# Predictions of a model fitted to DFT for possibly hypothetical materials (not calculations)

Y2SnSi (P21/m) was studied in ML-r2SCAN, where its hyperbolic spectral bandwidth Δ(ħω) equals 0.001 eV.
trigonal Ag4 Ga4 Sr1 (P3m1, no. 156) was studied in ML-r2SCAN, where its hyperbolic spectral bandwidth Δ(ħω) equals 0.000 eV.
LaPtZn3 (I4mm) was studied in ML-r2SCAN, where its hyperbolic spectral bandwidth Δ(ħω) equals 0.000 eV.
Within ML-r2SCAN, orthorhombic Ca1 Pt1 Sr2 (Cmcm, no. 63) is found to have a hyperbolic spectral bandwidth Δ(ħω) of 0.000 eV.
Within ML-r2SCAN, monoclinic Rh1 Sc3 Si3 (C2/m, no. 12) is found to have a hyperbolic spectral bandwidth Δ(ħω) of 0.000 eV.
Within ML-r2SCAN, orthorhombic Ga1 Ir2 Sr2 (Immm, no. 71) is found to have a hyperbolic spectral bandwidth Δ(ħω) of 0.000 eV.
Within ML-r2SCAN, BaFe2Al (R-3m) is found to have a hyperbolic spectral bandwidth Δ(ħω) of 0.002 eV.
Within ML-r2SCAN, tetragonal Cu1 Pd4 Sb2 (P4/mmm, no. 123) is found to have a hyperbolic spectral bandwidth Δ(ħω) of 0.000 eV.
Within ML-r2SCAN, monoclinic As1 Ir4 Se8 (C2/m, no. 12) is found to have a hyperbolic spectral bandwidth Δ(ħω) of 0.102 eV.
rhombohedral Au1 Ba2 Bi1 Rh6 (R3̄, no. 148) was studied in ML-r2SCAN, where its hyperbolic spectral bandwidth Δ(ħω) equals 0.000 eV.
monoclinic Pt1 Rh3 Ti1 (C2/c, no. 15) was studied in ML-r2SCAN, where its hyperbolic spectral bandwidth Δ(ħω) equals 0.000 eV.
Within ML-r²SCAN+rVV10, tetragonal Co3 Rh3 Se8 (P4/nmm, no. 129) is found to have a hyperbolic spectral bandwidth Δ(ħω) of 0.000 eV.
Within ML-r2SCAN, rhombohedral Ca1 In1 Pd4 Y2 (R3̄m, no. 166) is found to have a hyperbolic spectral bandwidth Δ(ħω) of 0.000 eV.
monoclinic Au1 Nb1 Ti4 (C2/m, no. 12) was studied in ML-r2SCAN, where its hyperbolic spectral bandwidth Δ(ħω) equals 0.000 eV.
Within ML-r2SCAN, hexagonal As1 Hf1 Pd1 (P6̄2m, no. 189) is found to have a hyperbolic spectral bandwidth Δ(ħω) of 0.000 eV.
orthorhombic Ag6 Ba1 Bi1 In1 Na6 S1 (Pmm2, no. 25) was studied in ML-r2SCAN, where its hyperbolic spectral bandwidth Δ(ħω) equals 0.042 eV.
Within ML-r2SCAN, hexagonal Ga1 Li1 Si2 Y4 (P6₃/m, no. 176) is found to have a hyperbolic spectral bandwidth Δ(ħω) of 0.000 eV.
tetragonal B2 La3 Te3 V2 (I4/mmm, no. 139) was studied in ML-r2SCAN, where its hyperbolic spectral bandwidth Δ(ħω) equals 0.011 eV.
Within ML-r2SCAN, ORh5Ru4 (P4/mmm) is found to have a hyperbolic spectral bandwidth Δ(ħω) of 0.000 eV.
Within ML-r2SCAN, tetragonal Al1 La2 Pd3 Zn4 (P4̄m2, no. 115) is found to have a hyperbolic spectral bandwidth Δ(ħω) of 0.000 eV.
Within ML-r2SCAN, hexagonal B6 Hf1 N2 (P6/mmm, no. 191) is found to have a hyperbolic spectral bandwidth Δ(ħω) of 0.016 eV.
tetragonal Ca2 Ga3 Ni12 Sb2 Si2 (P4̄m2, no. 115) was studied in ML-r2SCAN, where its hyperbolic spectral bandwidth Δ(ħω) equals 0.000 eV.
Within ML-r2SCAN, tetragonal Rh4 U1 Zn4 (I4/mmm, no. 139) is found to have a hyperbolic spectral bandwidth Δ(ħω) of 0.000 eV.
monoclinic Mg3 Pd4 Sc1 (Cm, no. 8) was studied in ML-r2SCAN, where its hyperbolic spectral bandwidth Δ(ħω) equals 0.000 eV.